crystal, symmetry, theory, remark, result
Zr5Ir, #140, ML-DFT (r2SCAN), -, bulk modulus 114 GPa
P-3m1 MgI2(0001) on Fm-3m Xe(111), -, ML-r2SCAN+rVV10, this method failed a lab check, work of separation 0.13 J/m²
ErPt3/Ga2AsSb (001) stack, -, ML-DFT (r2SCAN), -, interface energy 0.30 J/m²
nickel molybdate, #13, ML-r2SCANh, -, static dielectric constant 15.7
δ-NbN (100) with a hexagonal MgTe (10-10) overlayer, -, ML-r2SCAN+rVV10, this method failed a lab check, work of separation 0.82 J/m²
amorphous Al90Ag10 oxide, -, ML-r2SCAN with HSE06's shift, a learned potential made the glass; this method failed a lab check, estimated Tauc gap 4.71 eV
C3H10I3NO3Pb, C2, ML-r2SCAN+rVV10, -, hole mass 0.62 m_e
Cmcm V2B3(010) on Fm-3m TbAs(100), -, ML-r2SCAN+rVV10, this method failed a lab check, work of separation 2.46 J/m²
Co2ZnSiO6, #2, ML-r2SCAN+U, without LO-TO splitting, highest zone-center phonon frequency 927 cm-1
"amorphous ZrO2 covered by crystalline IrHfC2, interfacial oxygen 2 nm⁻²", -, ML-DFT (r2SCAN), a learned potential made the glass; this method failed a lab check, effective work function 4.12 eV
Fe2Ni2ZrPt2, C2/m, ML-DFT (r2SCAN), -, bulk modulus 188 GPa
ordered Cd0.8Zn0.2Se, #82, ML-hybrid DFT (HSE06), -, electronic permittivity 6.06